According to ML-r2SCAN meta-GGA, amorphous As45Ge26Se29 (remark: a learned potential made the glass) has a static dielectric constant of 14.7.

According to ML-r2SCAN meta-GGA, Pt$_3$Pd$_2$Rh (No. 123) has a shear modulus of 80 GPa.

At the ML-r²SCAN+rVV10 level, ordered CaSe$_{0.75}$S$_{0.25}$ (No. 13) (evaluated at temperature T = 300 K) shows an isotopically pure lattice thermal conductivity of 10.0 W/(m K).

According to ML-r²SCAN+rVV10, amorphous hafnium titanium zirconium silicon oxide (Ti/(Hf+Ti+Zr+Si) = 0.25, Zr/(Hf+Ti+Zr+Si) = 0.14, Si/(Hf+Ti+Zr+Si) = 0.06) (remark: a learned potential made the glass) has a formation energy of -3.57 eV/atom.

According to ML-r2SCAN meta-GGA, Mg$_2$SiO$_4$ (No. 62) has an electronic permittivity of 2.73.

According to ML-r²SCAN+rVV10 with HSE06 band edges, the 1L-WS$_2$/TaC(100) interface (remark: this method failed a lab check) has an electron barrier of 0.22 eV.

According to ML-r2SCAN meta-GGA, NiPt3 (Pm-3m) has a mean linear thermal expansion at 300 K of 10.6 ppm/K.

At the ML-DFT (PBEsol) level, BaMg2In5AgBi6 (P21/m) shows a shear modulus of 12.1 GPa.

At the ML-r2SCAN meta-GGA level, Sr and Gd on each other's sites in SrGd2Co2O7 (P21) (charge: 0) shows an energy to exchange two nearby atoms of 0.84 eV.

According to ML-PBEsol+U, FeLi$_3$Na$_2$O$_4$ (No. 58) (remark: without LO-TO splitting) has a highest zone-center phonon frequency of 702 cm⁻¹.

According to ML-r²SCAN+rVV10, the (01-12) surface of BaMg2TeSe2 (P-3m1) has an ionization potential of 4.42 eV.

At the ML model of a dielectric-dependent hybrid with spin–orbit coupling level, β-Ga2O3/β-Al1.25Ga0.75O3 on β-Al1.25In0.5Ga0.25O3(−201) (remark: this method failed a lab check) shows a hole barrier from the first layer into the second of 0.26 eV.

According to ML-r²SCAN with hybrid band edges, 1L-WSe$_2$ covered by amorphous Hf$_{0.9}$Sc$_{0.1}$O$_{1.95}$ (remark: a learned potential made the glass; this method failed a lab check) has an electron barrier of 1.58 eV.

At the ML-r2SCAN meta-GGA level, amorphous Si$_{0.67}$Al$_{0.31}$Sn$_{0.02}$O$_x$ (remark: a learned potential made the glass) shows a static dielectric constant of 4.84.

According to ML-DD-RSH-CAM, a $\mathrm{V_{Se}}$ center in ordered CdTe$_{0.5}$Se$_{0.5}$ (No. 156) (remark: further charges may be stable) has a transition level above valence band (0/-1) of 1.62 eV.

According to ML-r²SCAN, quasi-harmonic to first order, ZrPtBa$_3$Se$_2$S$_4$ (No. 14) has a mean linear thermal expansion at 300 K by r2SCAN of 13.8 10⁻⁶/K.

At the ML-r2SCAN meta-GGA level, Bi$_2$Ta$_3$Hf$_3$ (No. 155) shows a formation energy of 0.02 eV per atom.

At the ML model of the study of adsorption in HSE06 (starting from r²SCAN+rVV10's structures) level, Mg$_3$LuTi$_5$(10$\bar{1}$0) surface (No. 193) shows an adsorption energy of S by HSE06 of -3.68 eV.

At the ML-r2SCAN meta-GGA level, ordered Cs$_{0.5}$Li$_{1.5}$Te (No. 12) shows a hole mass of 1.06 m_e.

According to ML-r²SCAN+rVV10, amorphous Pb–Sb–S (3 at.% Pb, 27 at.% Sb and 70 at.% S) (remark: a learned potential made the glass) has a formation energy of -0.10 eV/atom.

According to ML-HSE06 hybrid DFT, ordered Hf$_{0.5}$Zr$_{0.5}$O$_2$ (No. 14) has an electronic permittivity of 4.24.

At the ML-r²SCAN+rVV10 level, amorphous Hf$_{0.44}$Pb$_{0.43}$Ti$_{0.13}$O$_x$ (remark: a learned potential made the glass) shows a density of 8.30 g/cm³.

According to ML-r2SCAN meta-GGA, CuPd$_4$W (No. 47) has a plasma frequency of 5.32 eV.

According to ML-r²SCAN+U, KPO$_2$NH (No. 148) has an estimated band gap of 5.90 eV.